Estimated by a model fitted to DFT

Q: What does surrogate r2SCAN+rVV10 give for a Bi4Se3 (0001) (R-3m)/vanadium diboride (10-11) (P6/mmm) stack?
A: The work per unit area to separate the interface into two free surfaces is 0.78 J/m².

Q: What does surrogate r2SCAN+rVV10 give for R-3m TlBiTe2(01-12) on Fm-3m Li3Sb(111)?
A: The work per unit area to separate the interface into two free surfaces is 0.57 J/m².

Q: What does surrogate r2SCAN+rVV10 give for a CuBSe2 (101) (I-42d)/iron diarsenide (010) (Pnnm) stack?
A: The work per unit area to separate the interface into two free surfaces is 0.78 J/m².

Q: What does surrogate r2SCAN+rVV10 give for a LaNi2 (111) (Fd-3m)/lithium antimonide (111) (Fm-3m) stack (remark: this method failed a lab check: work of separation)?
A: The work per unit area to separate the interface into two free surfaces is 1.17 J/m².

Q: What does surrogate r2SCAN+rVV10 give for C2/m Ga4GeO8(20-1) on F-43m CdTe(111)B?
A: The work per unit area to separate the interface into two free surfaces is 0.43 J/m².

Q: What does surrogate r2SCAN+rVV10 give for R-3m RbNdS2(10-14) on P63/mmc SrAgP(10-14)?
A: The work per unit area to separate the interface into two free surfaces is 0.78 J/m².

Task: estimate the surrogate r2SCAN+rVV10 result for a silicon ditelluride (0001) (P-3m1)/Co2AlSi2 (01-11) (P-3m1) stack.
Answer: work per unit area to separate the interface into two free surfaces 1.1 J/m²

Q: What does surrogate r2SCAN+rVV10 give for a copper tantalum selenide (110) (P-43m)/Bi2TeO5 (100) (Aem2) stack?
A: The work per unit area to separate the interface into two free surfaces is 0.49 J/m².

Task: estimate the surrogate r2SCAN+rVV10 result for I4/mmm Bi2O2Se(101) on P63/mmc ScAl3C3(0001).
Answer: work per unit area to separate the interface into two free surfaces 2.02 J/m²

Task: estimate the surrogate r2SCAN+rVV10 result for a zinc sulfide (0001)A (P63mc)/hafnium disulfide (0001) (P-3m1) stack.
Answer: work per unit area to separate the interface into two free surfaces 0.07 J/m²

Q: What does surrogate r2SCAN+rVV10 give for a Hf2N2S (01-11) (P-3m1)/Cu2CdGeTe4 (110) (I-42m) stack?
A: The work per unit area to separate the interface into two free surfaces is 0.71 J/m².

Task: estimate the surrogate r2SCAN+rVV10 result for Pm-3m Fe4N(111) on P63/mmc Ru(0001).
Answer: work per unit area to separate the interface into two free surfaces 5.45 J/m²

Task: estimate the surrogate r2SCAN+rVV10 result for titanium monoboride (210) with an yttrium (0001) overlayer (remark: this method has passed no lab check, and failed one on pairs that react).
Answer: reversible work per unit area to separate the interface into two free surfaces 3.1 J/m²

Task: estimate the surrogate r2SCAN+rVV10 result for P63/mmc LaSeF(10-12) on I41/a CaZnF4(101).
Answer: work per unit area to separate the interface into two free surfaces 1.18 J/m²

Task: estimate the surrogate r2SCAN+rVV10 result for a ruthenium (0001) (P63/mmc)/niobium (110) (Im-3m) stack.
Answer: work per unit area to separate the interface into two free surfaces 5.46 J/m²

Q: What does surrogate r2SCAN+rVV10 give for a bismuth ruthenate (110) (Fd-3m)/Nb2Se3 (10-1) (P21/m) stack?
A: The work per unit area to separate the interface into two free surfaces is 1.28 J/m².